Formula & Symmetry & Theory & Plasma frequency [eV] \\
\hline
Sr$_{3}$Sb$_{5}$ & Cmcm & ML-r²SCAN & 2.77 \\
Y3Co6Sn5 & Immm & ML-r²SCAN & 1.91 \\
Fe$_{2}$GeS$_{4}$ & Cm & ML-r2SCAN+rVV10 & 0.95 \\
Mn$_{2}$Al$_{10}$Co$_{9}$Pt$_{3}$ & P-3m1 & ML-r²SCAN & 3.79 \\
Ca$_{3}$PtCu & Pmmn & ML-r²SCAN & 3.57 \\
Sc$_{8}$NO$_{4}$S$_{3}$ & Cmmm & ML-r²SCAN & 3.26 \\
SnCu$_{3}$ & R-3m & ML-r²SCAN & 6.94 \\
Ba2Y2Ir5 & P63/mmc & ML-r²SCAN & 2.39 \\
Zr$_{2}$Ni$_{3}$Zn & P4mm & ML-r²SCAN & 3.66 \\
Y$_{5}$Al$_{4}$Co$_{7}$Ni$_{2}$ & C2 & ML-r²SCAN & 1.90 \\
MgTi12CrIr11 & C2/m & ML-r²SCAN & 2.84 \\
TiOs2Co5 & I4/mmm & ML-r²SCAN & 3.74 \\